Ni(111) (Fm-3m)/AuI(001) (P4<sub>2</sub>/ncm) junction by ML-r²SCAN+rVV10 → shortest distance across 2.6 Å
Ir<sub>6</sub>Ag<sub>5</sub>B<sub>2</sub> (iridium silver boride) (space group R3m) by ML-r2SCAN meta-GGA → permittivity at 633 nm (ε1) -10
KN<sub>3</sub>O<sub>6</sub>(SeO<sub>3</sub>)<sub>2</sub> (space group P6<sub>3</sub>) by ML-r2SCAN meta-GGA → electron mass (in the ab plane) 5 m_e
Sr<sub>4</sub>Al<sub>6</sub>O<sub>12</sub>Se (space group I-43m), at 300 K by ML-r2SCAN meta-GGA → median speed (heat carriers) 2.3 km/s
ZnTe<sub>3</sub>O<sub>6</sub> (space group Cmmm), at 300 K by ML-r²SCAN+U → lattice thermal conductivity (c) 1.9 W/(m K)
Ta<sub>2</sub>ZrSeS (space group P3m1) by ML-r²SCAN+rVV10 → Poisson ratio 0.28
ordered NiTe<sub>0.5</sub>S<sub>0.5</sub> (space group Cmm2) by ML-r2SCAN meta-GGA → widest phonon gap 46 cm-1
Sr<sub>2</sub>IrCuP<sub>2</sub> (strontium iridium copper phosphide) (space group P-6m2) by ML-r2SCAN meta-GGA → daylight through a 10 nm film 49 %
Sc5Th2Te3 (space group P63/mmc) by ML-r²SCAN+rVV10 → Young's modulus 100 GPa
Te<sub>2</sub>O<sub>5</sub>(100) (P2<sub>1</sub>)/GaAs(110) (F-43m) junction by ML-r²SCAN+rVV10 → interface dipole 1.6 eV
intermetallic CrMn<sub>3</sub> (space group Cm) by ML-r2SCAN meta-GGA → bulk over shear modulus 1.26
GaP(100) (F-43m)/RbAu(110) (Pm-3m) junction by ML-r²SCAN+rVV10 → interface dipole 2.1 eV